Surrogate-model predictions

We ran ML-predicted r²SCAN+rVV10 on PtCoO2(01-12) on LaVO4(011) (remark: this method failed a lab check: work of separation) and found that its work of separation (WoS) is 0.8 J m⁻².
When TiPtSn(110) on SnSe(010) (Cmcm) is calculated with ML-predicted r²SCAN+rVV10, the work of separation (WoS) is 1.51 J m⁻².
We ran ML-predicted r²SCAN+rVV10 on cubic ZnS(100) on Ba3TiS5(001) and found that its work of separation (WoS) is 0.85 J m⁻².
We ran ML-predicted r²SCAN+rVV10 on R-3m RbLuSe2(11-20) on P4mm BaTiO3(100) and found that its work of separation (WoS) is 0.94 J m⁻².
We ran ML-predicted r²SCAN+rVV10 on SrAg5(0001) on GeS(100) (remark: this method failed a lab check: work of separation) and found that its work of separation (WoS) is 0.88 J m⁻².
When MgSe2(100) on AlSb(100) is calculated with ML-predicted r²SCAN+rVV10, the work of separation (WoS) is 1.5 J m⁻².
When Al(111) on AlPO4(10-10) is calculated with ML-predicted r²SCAN+rVV10 (remark: this method failed a lab check: work of separation), the work of separation (WoS) is 0.65 J m⁻².
When Ni3P(101) on TiGe2(001) is calculated with ML-predicted r²SCAN+rVV10, the work of separation (WoS) is 3.16 J m⁻².
We ran ML-predicted r²SCAN+rVV10 on P-6m2 NbN(10-10) on P63/mmc Ti2AlN(0001) and found that its work of separation (WoS) is 4.97 J m⁻².
We ran ML-predicted r²SCAN+rVV10 on ThGe(100) on ZrMo2(110) and found that its work of separation (WoS) is 2.98 J m⁻².
We ran ML-predicted r²SCAN+rVV10 on P21212 Pd7Se4(010) on I41/a AgTcO4(112) (remark: this method failed a lab check: work of separation) and found that its work of separation (WoS) is 0.78 J m⁻².
We ran ML-predicted r²SCAN+rVV10 on a film of Re(0001) on BaWO4(001) (scheelite type) (remark: this method failed a lab check: a work of adhesion's change between two substrates) and found that its interfacial cleavage energy is 0.77 J m⁻².
We ran ML-predicted r²SCAN+rVV10 on TbMg(100) on AlInAs2(001) [zincblende (100)] (remark: this method failed a lab check: work of separation) and found that its work of separation (WoS) is 2.42 J m⁻².
We ran ML-predicted r²SCAN+rVV10 on tetragonal YSi2(001) on TiO(20-1) and found that its work of separation (WoS) is 2.31 J m⁻².
When I4/mcm Ta5Si3(101) on P63mc GaN(11-20) is calculated with ML-predicted r²SCAN+rVV10 (remark: this method failed a lab check: work of separation), the work of separation (WoS) is 2.93 J m⁻².
When ZnPtF6(01-12) on Sr3P2O8(0001) is calculated with ML-predicted r²SCAN+rVV10, the work of separation (WoS) is 0.48 J m⁻².